ML estimates for known or invented materials (not simulated directly)

| Crystal | Theory | Remark | Density [g/cm³] |
|---|---|---|---|
| a-Co<sub>61</sub>B<sub>18</sub>O<sub>21</sub> (at.%) | ML-r2SCAN | a learned potential made the glass | 7.12 |
| amorphous Al55Si45 oxynitride with 35% N | ML-r2SCAN+rVV10 | a learned potential made the glass | 2.94 |
| a-(ZnO)<sub>0.541</sub>(SnO<sub>2</sub>)<sub>0.354</sub>(Ga<sub>2</sub>O<sub>3</sub>)<sub>0.105</sub> | ML-r2SCAN+rVV10 | a learned potential made the glass | 5.98 |
| a-In<sub>23</sub>Te<sub>42</sub>Se<sub>35</sub> (at.%) | ML-r2SCAN+rVV10 | a learned potential made the glass | 5.57 |
| a-(Al<sub>2</sub>O<sub>3</sub>)<sub>0.55</sub>(SiO<sub>2</sub>)<sub>0.341</sub>(CaO)<sub>0.109</sub> | ML-r2SCAN+rVV10 | a learned potential made the glass | 2.92 |
| amorphous Al67Ca33 oxynitride with 18% N | ML-r2SCAN+rVV10 | a learned potential made the glass | 2.98 |
| amorphous Zr76Ti24 oxide | ML-r2SCAN+rVV10 | a learned potential made the glass | 5.18 |
| a-Ge<sub>18</sub>Sb<sub>35</sub>Se<sub>47</sub> (at.%) | ML-r2SCAN+rVV10 | a learned potential made the glass | 5.16 |
| a-(HfO<sub>2</sub>)<sub>0.718</sub>(B<sub>2</sub>O<sub>3</sub>)<sub>0.231</sub>(P<sub>2</sub>O<sub>5</sub>)<sub>0.051</sub> | ML-r2SCAN+rVV10 | a learned potential made the glass | 6.46 |
| a-(SnO<sub>2</sub>)<sub>0.551</sub>(In<sub>2</sub>O<sub>3</sub>)<sub>0.261</sub>(Al<sub>2</sub>O<sub>3</sub>)<sub>0.188</sub> | ML-r2SCAN+rVV10 | a learned potential made the glass | 6.00 |
| a-(ZrO<sub>2</sub>)<sub>0.4</sub>(SrO)<sub>0.37</sub>(HfO<sub>2</sub>)<sub>0.23</sub> | ML-r2SCAN+rVV10 | a learned potential made the glass | 5.86 |
| amorphous Fe81Si9Ni10 | ML-r2SCAN | a learned potential made the glass | 7.47 |
| Co<sub>80</sub>Au<sub>6</sub>B<sub>14</sub> metallic glass (at.%) | ML-r2SCAN | a learned potential made the glass | 9.38 |
| amorphous Ge83Al11Ta6 oxide | ML-r2SCAN+rVV10 | a learned potential made the glass | 3.84 |
| amorphous Al56Si27La17 oxide | ML-r2SCAN+rVV10 | a learned potential made the glass | 3.58 |
| a-Si<sub>0.83</sub>Mg<sub>0.17</sub>O<sub>1.114</sub>N<sub>0.477</sub> | ML-r2SCAN+rVV10 | a learned potential made the glass | 2.66 |